Values estimated by a neural network for known or invented materials:

ML-DFT-r2SCAN run on Ba3Dy3Np8 [P1] finished: E_f = 0.11 eV/atom